Learned estimates of DFT results for possibly hypothetical materials.

| Crystal | Space group | Method | Remark | Result |
|---|---|---|---|---|
| a-Co₆₄Mn₂₅Si₁₁ | - | ML-DFT-r2SCAN | a learned potential made the glass | mass density (ρ) 7.67 g cm⁻³ |
| amorphous Si65Ti35 oxynitride with 39% N | - | an ML model of a learned potential | - | mass density (ρ) 3.13 g cm⁻³ |
| non-crystalline Ge₃₈Sb₃₀Se₃₂ | - | ML-DFT-r2SCAN | a learned potential made the glass | dielectric constant κ (static) 27.7 |
| Be6SiO8 | P-42m | ML-DFT-HSE06 | - | estimated band gap Eg 8.59 eV |
| monolayer MoSi₂N₄/Zn(101̄0) | - | ML-r²SCAN+rVV10 | - | Wad (unrelaxed) 0.34 J/m2 |
| bilayer NiI2O6 | - | ML-r²SCAN+rVV10 | this method failed a lab check | work of separation 0.752 J/m2 |
| film of tetragonal BaNb₄O₆(001) on orthorhombic Cd₂GeAs₄(001) | - | ML-r²SCAN+rVV10 | this method failed a lab check | work of separation 0.81 J/m2 |
| non-crystalline S₃₁Sb₁₅Se₄₂Te₁₂ | - | ML-r²SCAN+D3 | a learned potential made the glass | ΔEf 0.02 eV per atom |